Ag<sub>2</sub>CdSnSe<sub>2</sub>S<sub>2</sub> [C2, monoclinic] by ML-DFT (r2SCAN) => m* (hole polaron) 0.68 mₑ
scandium indium selenide (ScIn<sub>3</sub>Se<sub>6</sub>) [P-31m, trigonal] by ML-r2SCAN+rVV10 and r2SCAN => m* (hole polaron) 1.48 mₑ
Hf<sub>2</sub>Sn<sub>2</sub>PAuSe<sub>9</sub> [P3m1, trigonal] by ML-r2SCAN+rVV10 and r2SCAN => m* (hole polaron) 1.32 mₑ
CdInGaSe<sub>2</sub>S<sub>2</sub> [C2, monoclinic] by ML-DFT (r2SCAN) => m* (hole polaron) 0.80 mₑ
barium rhodium telluride (BaRhTe) [Fdd2, orthorhombic] by ML-DFT (r2SCAN) => m* (hole polaron) 1.17 mₑ
InGaH5N9 [Pmc21] by ML-DFT (r2SCAN) => m* (hole polaron) 7.8 mₑ
calcium yttrium copper telluride (CaYCuTe<sub>3</sub>) [Cmcm, orthorhombic] by ML-DFT (r2SCAN) => m* (hole polaron) 0.53 mₑ
Ag2 Hg1 S1 Sn1 Te3 [Cm, no. 8] by ML-r2SCAN+rVV10 and r2SCAN => m* (hole polaron) 0.38 mₑ
magnesium aluminum titanium nitride (MgAl<sub>2</sub>TiN<sub>4</sub>) [I-42m, tetragonal] by ML-DFT (r2SCAN) => m* (hole polaron) 2.45 mₑ
Zn<sub>2</sub>SbN<sub>3</sub> [Cmc2<sub>1</sub>, orthorhombic] by ML-DFT (r2SCAN) => m* (hole polaron) 1.28 mₑ
Sr<sub>4</sub>Al<sub>3</sub>BS<sub>10</sub> [P2<sub>1</sub>, monoclinic] by ML-r2SCAN+rVV10 and r2SCAN => m* (hole polaron) 5.4 mₑ
magnesium indium titanium oxide (MgIn<sub>2</sub>TiO<sub>6</sub>) [Pc, monoclinic] by ML-DFT (r2SCAN) => m* (hole polaron) 8.5 mₑ